Surrogate-model predictions

Crystal & Theory & Remark & Work of separation W$_{sep}$ [J m-2] \\
\hline
cubic TmAu(110)/cubic HoHg(100) & estimated r2SCAN+rVV10 & - & 2.32 \\
tetragonal TiAl(001)/tetragonal Cu$_2$S(101) & estimated r2SCAN+rVV10 & this method failed a lab check: work of separation & 4.02 \\
cubic Ti$_3$InN(111)/cubic LaNi$_2$(111) & estimated r2SCAN+rVV10 & - & 2.53 \\
tetragonal MnAl(001)/hexagonal LaSeF(10$\bar{1}$2) & estimated r2SCAN+rVV10 & this method failed a lab check: work of separation & 1.28 \\